To the reader: each result here is what a machine-learned model estimates the named functional would give, not a calculation or measurement. Some random noise has been added.

As for the Sb_Si-W_Ge associate in zinc blende SiGe (long-range-ordered alloy), the E_bind for neutral pair from neutral constituents (positive means attraction) with surrogate HSE comes out at about 1.26 eV.
For the complex formed by interstitial Cu and interstitial vanadium in diamond-cubic Ge (No. 227), we find the surrogate HSE binding energy (positive if they attract) (between neutral defects) to be 0.7 eV.
Surrogate HSE puts the trapping energy (energy released when the neutral cluster binds one more neutral interstitial) for the Mn_i defect held at a cluster of two Se substituted next to a vacancy in Ge at 2.6 eV.
With surrogate r²SCAN+rVV10, the relaxed work of separation (cost per unit area of detaching the film, with the impurity on the more favourable face) for an overlayer of gold(001) on bixbyite-structured indium oxide (110) with H impurities at 1.1e15 cm⁻² at the buried interface (remark: this method failed a lab check: a work of adhesion's change between two substrates) is about 0.9 J/m^2.
The table lists the surrogate r²SCAN best-site segregation energy for H at an interstitial site at the interface of NbGa$_3$ (relaxed from COD 8107412) on SiGe(001) (remark: an idealized interface) as -1.4 eV.
Applied to an interface holding 2/3 ML of O between silver(111) and Ti-terminated Ti$_2$AlC(0001) (remark: this method has passed no lab check, and failed one on pairs that react), surrogate r²SCAN+rVV10 gives the work of separation (relaxed separated slabs minus the joined interface, per unit area, with the impurity on its preferred side) as about 1.06 J/m^2.
Q: What is the surrogate r²SCAN minimum segregation energy (interface minus semiconductor interior, at the most favourable site) for one Al atom in an interstitial position in the interfacial region of vanadium digermanide/silicon(111) (remark: an idealized interface)? A: about -2.98 eV.
The surrogate HSE result for the defect-pair binding energy (all species neutral, positive for attraction) of Ta on the Mo sublattice immediately neighbouring the La-on-Mo substitution in ML molybdenum diselenide is about 0.7 eV.
Applied to Se on Si's site next to interstitial Cr in diamond cubic Si (Fd-3m), surrogate HSE gives the binding energy (positive if they attract) (between neutral defects) as 0.6 eV.
The table lists the surrogate HSE incremental interstitial binding energy for an interstitial Ru atom held at the S2V cluster in diamond-cubic Ge (Fd-3m) (remark: all defects neutral) as 2.5 eV.
We consider the gold(111)/ditungsten carbide (111) junction incorporating B impurities at 1.3e15 cm⁻² (remark: not checked against measurements), for which the surrogate r²SCAN relaxed work of separation is 1.5 J/m^2.
System: a niobium-on-copper substitution complexed with a magnesium-on-copper substitution in cuprous oxide (Pn-3m, cubic); functional: surrogate HSE; complex binding energy for neutral pair from neutral constituents (positive means attraction): 1.4 eV.
We consider Bi on Ce's site next to interstitial C in ceria (CeO2) (Fm-3m), for which the surrogate HSE binding energy (positive if they attract) (between neutral defects) is 2.89 eV.
Within surrogate HSE, the binding energy for neutral defects (isolated defects minus complex) for a zirconium-for-silicon substitution paired with an interstitial gold atom in zinc-blende SiGe (F-43m, atomically ordered alloy) comes to about 2.47 eV.
